Learned estimates of DFT results for known or invented materials (not first-principles results)

ML-r2SCAN+rVV10 gives Rb<sub>2</sub>(SH)Br [P2<sub>1</sub>/m] (at 300 K) an anharmonic phonon line width in % of frequency (heat-capacity-weighted average) of 6.80. ML-r2SCAN predicts that Cd<sub>4</sub>MgFe<sub>3</sub>O<sub>12</sub> [R-3m] has a Curie–Weiss temperature of 335 K. ML-r2SCAN predicts that Hf<sub>5</sub>OsAu<sub>6</sub> [Immm] has a lowest-energy plasmon of 13.2 eV. ML-r2SCAN+rVV10 and r2SCAN predicts that BiSbTe<sub>3</sub> [P2<sub>1</sub>/m] has an average LO phonon energy of 14.1 meV.